tetragonal Ga$_2$AsP (space group #115), native As interstitial (As$_{i}$); ML-r2SCAN with HSE06 band edges (remark: further charges may be stable); transition level above valence band (+1/0): 0.8 eV
orthorhombic Ba$_3$AlF$_9$ (space group #62), S on the F site (SF); ML-r2SCAN with HSE06 band edges (remark: further charges may be stable); transition level above valence band (+1/0): 3.3 eV
CuGa3P2Se2 (space group P-4m2), Se on Cu's site; ML-r2SCAN+rVV10 with HSE06 band edges (remark: further charges may be stable); transition level above valence band (+1/0): 0.7 eV
monoclinic ZnV$_2$O$_6$ (space group #12), Cl on the O site (Cl$_{O}$); ML-HSE06 (remark: further charges may be stable); transition level above valence band (+1/0): 2.1 eV
orthorhombic CsNbB$_2$O$_6$ (space group #31), W on the Nb site (WNb); ML-HSE06 (remark: further charges may be stable); transition level above valence band (+1/0): 3.9 eV
orthorhombic KAgBAsS$_4$ (space group #31), Sr on the Ag site (SrAg); ML-r2SCAN+rVV10 with HSE06 band edges (remark: further charges may be stable); transition level above valence band (+1/0): 1.9 eV
monoclinic HfGe$_2$Te$_6$ (space group #15), native Te interstitial (Te$_{i}$); ML-HSE06 (remark: further charges may be stable); transition level above valence band (+1/0): 0.3 eV
Hg2CdZnS4 (space group I-42m), Ho on Hg's site; ML-HSE06 (remark: further charges may be stable; 4f levels left out); transition level above valence band (+1/0): 1.4 eV